Estimates for ideal, clean interfaces

## hexagonal zirconium(10$\bar{1}$0) grown on tetragonal Hf$_2$Ge(101)
surrogate r2SCAN+rVV10 results
work of separation: 3.7 J/m²